Machine-learning estimates, not calculations

Within ML-HSE06, Ba on Hf's site next to interstitial O in monoclinic HfO2 (space group P21/c) is found to have a binding energy (positive if they attract) (between neutral defects) of 1.6 eV.